Neural-network predictions

Calculations on triclinic Mg2CdZn2O5 [P1] with ML-DFT-r2SCAN yield a shear elastic modulus of 38.8 GPa.
Calculations on amorphous (TeO2)0.75(TiO2)0.16(SiO2)0.09 with ML-r2SCAN with HSE06's shift (remark: a learned potential made the glass; this method failed a lab check) yield an estimated Tauc gap energy ET of 3.59 eV.